Approximate values: calculated results with some random noise added.

We report the approximate r2SCAN interface segregation energy with respect to a bulk-like site in GaP for interstitial Cu at the GaP/Si(001) interface (areal density 1.69 × 10¹⁴ cm⁻²) as -0.81 eV.
Note that the approximate r2SCAN peak energy of the highest guest-atom jump for vacancy-assisted diffusion of substitutional Ti on Pt sites in fcc Pt (remark: The lowest form has the vacancy as far from the guest as the definition allows, so they may repel, and be kept together only by the definition) is about 1.74 eV.
[approximate r2SCAN] The E_v(Si0.5Ge0.5) - E_v(Si) for the interface between the Si0.5Ge0.5 film and the Si(111) substrate (remark: the alloy is an ordered stand-in) is about 0.6 eV.
Method: approximate HSE06; property: metastable transition level ε(+/0) measured down from the CBM; structure: a complex of a vacancy on the Al sublattice and C substituting for N in w-AlN (remark: C_N–v_Al(0) can rearrange into a lower defect; C_N–v_Al can rearrange into a lower defect); value: about 4.1 eV.
Our approximate HSE06 estimate of the binding energy E_b for neutral defects (isolated defects minus complex) for a complex of interstitial H and N substituting for O in hafnon (HfO4Si) is about 5.55 eV.
For interstitial As (As_{i}) diffusion in ordered crystalline GaInO4Zn (charge state +3), the approximate r2SCAN upper bound for the barrier height of long-range 3-D migration is about 2.9 eV.
Next is Te in place of Ge or Si at the interface of Ge on Si(110) (1.59×10¹⁴ per cm²), where approximate r2SCAN puts the transfer energy from bulk Si to bulk Ge at about -0.33 eV.
Applied to a complex of interstitial H and Si substituting for Al in α-Al2O3, approximate HSE06 gives the metastable transition level ε(2+/+) measured down from the CBM as about 2.49 eV.
